ML estimates for real and hypothetical materials.

| Crystal | Theory | Minimum atom–atom distance between film and substrate [Å] |
|---|---|---|
| β-Mo₂N (100) on top of orthorhombic barium hydride (001) | ML-r2SCAN+rVV10 | 1.86 |
| cubic aluminum phosphide (110) on top of hexagonal carbon (0001) | ML-r2SCAN+rVV10 | 3.49 |
| anti-ThCr2Si2-type Gd₂BiO₂ (103) on top of rhombohedral Bi₂Te₂S (0001) | ML-r2SCAN+rVV10 | 3.08 |
| tetragonal copper aluminum diselenide (110) on top of monoclinic gallium(III) selenide (010) | ML-r2SCAN+rVV10 | 2.38 |
| cubic cadmium telluride (110) on top of cubic SiC₂N₄ (111) | ML-r2SCAN+rVV10 | 2.20 |
| cubic silicon (110) on top of cubic beryllium sulfide (110) | ML-r2SCAN+rVV10 | 2.22 |
| tetragonal Ba₂OTe (001) on top of zinc-blende zinc telluride (100) | ML-r2SCAN+rVV10 | 2.66 |
| cubic hafnium carbide (100) on top of tetragonal platinum(II) sulfide (101) | ML-r2SCAN+rVV10 | 2.14 |